# Learned estimates of DFT results (not simulated directly)

With ML-r2SCAN, from the Fermi surface, we obtain for Zr2MnAl3Os2W3 in P4/mmm a mean plasma frequency of 3.18 eV.
With ML-r²SCAN, we obtain for MgZrNbGaSnIr3 in Pmn21 a plasma frequency of 2.74 eV.
With ML-r²SCAN, we obtain for VW4Zn in P-3m1 a plasma frequency of 4.25 eV.
With ML-r²SCAN, we obtain for YbIr in #62 a plasma frequency of 2.03 eV.
With ML-r²SCAN, we obtain for Ag2InSn2 in #2 a plasma frequency of 6.10 eV.
Calculations on La2AgPd3Al4 in P-4m2 with ML-r²SCAN yield a plasma frequency of 4.29 eV.
With ML-r²SCAN, we obtain for La3SnSi in #65 a plasma frequency of 1.87 eV.
Calculations on Fe4Ir2GaSi in #115 with ML-r²SCAN yield a plasma frequency of 4.90 eV.